C₆H₁₂N₂O₃ in P1̄ by ML-HSE06 => predicted Eg 6.1 eV
Hf₂O₆Ti in P2₁/c by ML-HSE06 => predicted Eg 4.6 eV
CuAl24C7N32 in P1 by ML-HSE06 => predicted Eg 1.7 eV
Ba4Pu3Mg2Ag6Se15 in Cmc21 by ML-HSE06 => predicted Eg 0.6 eV
Ga5Cr5H5I2FCl2 in P3m1 by ML-HSE06+D3 => predicted Eg 0.0 eV
Br₃CaCl₂ in P1̄ by ML-HSE06 => predicted Eg 2.5 eV
Au₂CaO₄ in C2/c by ML-HSE06 => predicted Eg 3.2 eV
Ba₈Ti₃W in C222 by ML-HSE06 => predicted Eg 0.0 eV
MgO₄Sc₂ in Fd3̄m by ML-HSE06 => predicted Eg 5.7 eV
CaRb₂S₄Sn₂ in C2/m by ML-HSE06 => predicted Eg 1.6 eV
AsCl₆Fr in F4̄3m by ML-HSE06 => predicted Eg 1.9 eV
NaTlTcCl6 in P-31c by ML-HSE06 => predicted Eg 2.7 eV
BeH₄MgO₄ in P1̄ by ML-DD-r2SCANH with spin-orbit coupling => predicted Eg 9.8 eV
Br₇Cd₂Cs₂Fr in I4/mmm by ML-HSE06 => predicted Eg 2.8 eV
C₂CsInO₆ in R3̄ by ML-HSE06 => predicted Eg 5.3 eV
RhSe₅Ta₂ in C2/m by ML-HSE06 => predicted Eg 0.0 eV